Estimates, from a fitted model

At ambient conditions the ML-estimated lattice parameter a of Nd2SrTe4 [I-43d, no. 220] is 10.83 Å.
For Pt2N3 (space group Ia-3, no. 206): ML-estimated lattice constant a ≈ 6.84 Å